# ML estimates for real and hypothetical materials

When CdCu2CaBa2O6 (P4/mmm) is calculated with ML-HSE06 hybrid DFT, the predicted electronic band gap is 1.86 eV. We ran ML-HSE06 hybrid DFT on Al8ZnMg7O8N8 (P1) and found that its predicted electronic band gap is 4.19 eV. When C4H11N9O8 (P-1) is calculated with ML-DD-r2SCANH with spin-orbit coupling, the predicted electronic band gap is 5.03 eV. When Ti3Hf4Si6Ge6 (Pmc21) is calculated with ML-HSE06 hybrid DFT, the predicted electronic band gap is 0.00 eV. When Cr2Cu3Ag20Cl25 (Cmm2) is calculated with ML-HSE06 hybrid DFT, the predicted electronic band gap is 1.26 eV. When In4Te5S (Pmm2) is calculated with ML-HSE06 hybrid DFT, the predicted electronic band gap is 1.08 eV. When Y5SbP4 (I4/m) is calculated with ML-HSE06 hybrid DFT, the predicted electronic band gap is 0.00 eV. We ran ML-HSE06 hybrid DFT on Ga2Tl4Cl5F5 (I4/mmm) and found that its predicted electronic band gap is 4.62 eV. When NaLa2MnO6 (Fm-3m) is calculated with ML-HSE06 hybrid DFT, the predicted electronic band gap is 0.00 eV. We ran ML-HSE06 hybrid DFT on C20H20Br4I2N4 (P-1) and found that its predicted electronic band gap is 2.97 eV. When Pb2RaTeSe2 (P-3m1) is calculated with ML-DD-r2SCANH with spin-orbit coupling, the predicted electronic band gap is 1.31 eV. When Ga2CuRh (Cmme) is calculated with ML-HSE06 hybrid DFT, the predicted electronic band gap is 0.00 eV. When CaSO4 (P21/c) is calculated with ML-DD-r2SCANH with spin-orbit coupling, the predicted electronic band gap is 10.45 eV. When Ga2Mg2La2Sr5Sb2O18 (C2/c) is calculated with ML-HSE06 hybrid DFT, the predicted electronic band gap is 4.95 eV. When Ba7Ca2Ge12O15C6N20 (P1) is calculated with ML-PBE0, the predicted electronic band gap is 4.98 eV. We ran ML-HSE06 hybrid DFT on TiAl8C7 (R3m) and found that its predicted electronic band gap is 0.94 eV. We ran ML-DD-r2SCANH with spin-orbit coupling on TlAs3O8 (P-3) and found that its predicted electronic band gap is 5.32 eV. When InS (P63/mmc) is calculated with ML-HSE06+D3, the predicted electronic band gap is 1.66 eV. We ran ML-DD-r2SCANH with spin-orbit coupling on TaTeN (P21/c) and found that its predicted electronic band gap is 0.68 eV. When Ga2CdTe4 (I-4) is calculated with ML-HSE06 hybrid DFT, the predicted electronic band gap is 1.92 eV. We ran ML-HSE06 hybrid DFT on Ga4SeSO12 (R3m) and found that its predicted electronic band gap is 3.86 eV. We ran ML-HSE06 hybrid DFT on Ta2Sb24O41 (P222) and found that its predicted electronic band gap is 2.95 eV. When Sr3Ag2Sc2O5Se2 (I4/mmm) is calculated with ML-HSE06 hybrid DFT, the predicted electronic band gap is 2.55 eV. When Mn3Sr4O10 (Pbca) is calculated with ML-HSE06 hybrid DFT, the predicted electronic band gap is 3.53 eV. We ran ML-HSE06 hybrid DFT on Al2Zn2Se5 (P21) and found that its predicted electronic band gap is 3.14 eV. When MgGeSe2 (Pna21) is calculated with ML-HSE06 hybrid DFT, the predicted electronic band gap is 2.02 eV. When W7OsS16 (Cm) is calculated with ML-HSE06+D3, the predicted electronic band gap is 0.96 eV. When Sr2S2O7 (P-1) is calculated with ML-HSE06 hybrid DFT, the predicted electronic band gap is 6.45 eV. We ran ML-HSE06 hybrid DFT on CrGeTe3 (R-3) and found that its predicted electronic band gap is 0.82 eV. We ran ML-HSE06 hybrid DFT on (NH4)3Zr2(SO4)F9·2H2O (C2/m) and found that its predicted electronic band gap is 6.89 eV. We ran ML-HSE06 hybrid DFT on In2MgN2 (P63/mmc) and found that its predicted electronic band gap is 0.98 eV. We ran ML-HSE06 hybrid DFT on Mg2SrI6 (P-31m) and found that its predicted electronic band gap is 4.50 eV.